Surrogate-model predictions for real and hypothetical materials (not calculations):

Task: estimate the ML-r2SCAN result for a dilute La impurity in Al.
Answer: enthalpy of solution from the pure element 0.4 eV

Q: What does ML-r2SCAN give for a dilute P impurity in W (No. 223)?
A: The enthalpy of solution from the pure element is 0.9 eV.